Surrogate-model predictions

Pm-3n V3Si(110) on Im-3m Fe(110) by ML-r2SCAN+rVV10 → work of separation (WoS) 4.8 J/m^2
trigonal Te(10-10) with a cubic NdSe(100) overlayer by ML-r2SCAN+rVV10 (remark: this method failed a lab check: work of separation) → work of separation (WoS) 1.1 J/m^2
Fm-3m ZrC(100) on Pnma MoGe2(001) by ML-r2SCAN+rVV10 → work of separation (WoS) 2.6 J/m^2
orthorhombic PbBr2(001) with a hexagonal SrPd5(11-21) overlayer by ML-r2SCAN+rVV10 (remark: this method failed a lab check: work of separation) → work of separation (WoS) 1.1 J/m^2
cubic CdTe(110) with a Pu2C3-type Y2C3(110) overlayer by ML-r2SCAN+rVV10 (remark: this method failed a lab check: work of separation) → work of separation (WoS) 1.5 J/m^2
cubic CaSe(100) with a trirutile Bi2MgO6(100) overlayer by ML-r2SCAN+rVV10 → work of separation (WoS) 1.3 J/m^2
rhombohedral NaInS2(10-14) with a L12 HfIr3(100) overlayer by ML-r2SCAN+rVV10 (remark: this method failed a lab check: work of separation) → work of separation (WoS) 2.1 J/m^2
body-centered tetragonal In(110) with a hexagonal MnAs(10-10) overlayer by ML-r2SCAN+rVV10 → work of separation (WoS) 1.2 J/m^2
trigonal SrGeTeO6(0001) with a hexagonal Co(10-11) overlayer by ML-r2SCAN+rVV10 (remark: this method failed a lab check: work of separation) → work of separation (WoS) 0.5 J/m^2
R-3m Bi(01-12) on Fm-3m Pt(111) by ML-r2SCAN+rVV10 → work of separation (WoS) 2.6 J/m^2
cubic GeTe(100) with a cubic Ag2O(100) overlayer by ML-r2SCAN+rVV10 → work of separation (WoS) 1.6 J/m^2
NiAl(110) on a W2C(111) (ζ-Fe2N structure) substrate by ML-r2SCAN+rVV10 (remark: this method has passed no lab check, and failed one on pairs that react) → interfacial cleavage energy 3.1 J/m^2